These calculated values have been blurred a little, so none is exact

beta-Ga2O3 (C2/m), Be_Ga substitution next to S substituting for O by approximate HSE06 -> binding energy evaluated at mid-gap 0.61 eV
diamond cubic Si, vacancy on the Si site beside Zn replacing a Si atom by approximate HSE06 -> transition level above valence band (-1/-2) 0.82 eV
monoclinic ZrO2 (P21/c), F on O's site next to Si on Zr's site by approximate HSE06 (remark: some electrons of Si_Zr(-2) may be the host's own) -> binding energy with the Fermi level at the conduction band's bottom 0.32 eV
anatase TiO2, one Y atom in place of a host Ti atom with an extra H atom between lattice sites as its nearest neighbour by approximate HSE06 -> binding energy of the complex formed via Y_Ti(-1) + H_i(+1) → Y_Ti–H_i(0) 0.19 eV
α-Al2O3 (R-3c), C on O's site next to Y on Al's site by approximate HSE06 (remark: C_O–Y_Al(-2) has rearranged away from the named sites) -> position of the -1/-2 level above the VBM 4.83 eV
Hf0.5Zr0.5O2 in hafnia's polar orthorhombic form, with Hf and Zr in alternate (001) planes, C occupying one O site in the first coordination shell of substitutional Si on the Hf site by approximate HSE06 (remark: the host may rearrange around C_O–Si_Hf(+6); C_O–Si_Hf(+6) may not be converged; the host may rearrange around C_O(+6); C_O(+6) may not be converged) -> binding energy (positive if they attract) (C_O(+6) + Si_Hf(0) → C_O–Si_Hf(+6)) 2.88 eV
wurtzite ZnO, Ag on the Zn site paired with a S atom occupying an O site by approximate HSE06 -> ε(0/-1) above the valence band maximum 1.66 eV
C, Cl_int with charge -1, diamond-cubic by approximate HSE06 (remark: The program warned of excitonic_instability at the lowest form or on the highest hop, so an electronic state may not be the lowest; At the highest saddle the closed shell isn't the lowest electronic state; If the spin changes on the way, to 2 unpaired electrons, the barrier in r2SCAN could be as low as 2.56 eV; If the spin changes on the way, to 2 unpaired electrons, the barrier in HSE06 could be as low as 2.89 eV) -> migration enthalpy (in all three dimensions) 3.11 eV
rhombohedral LaAlO3, complex of a Sr_La substitution and an O vacancy by approximate HSE06 -> reaction energy gain for Sr_La(-1) + v_O(+2) → Sr_La–v_O(+1) 0.39 eV
wurtzite GaN, vacancy on the Ga site paired with a F interstitial by approximate HSE06 (remark: v_Ga–F_i(0) can rearrange into a lower defect; v_Ga–F_i can rearrange into a lower defect; F_i can rearrange into a lower defect) -> neutral complex dissociation energy 3.01 eV
wurtzite AlN, C on N's site next to Ga on Al's site by approximate HSE06 -> binding energy associated with C_N(0) + Ga_Al(0) → C_N–Ga_Al(0) -0.28 eV
bulk hexagonal BN, nearest-neighbour configuration of substitutional Mg on the B site and the Al_B substitutional defect by approximate HSE06 (remark: Al_B–Mg_B(+1) has rearranged away from the named sites; Al_B–Mg_B(0) has rearranged away from the named sites) -> ε(+1/0) − E_V 1.31 eV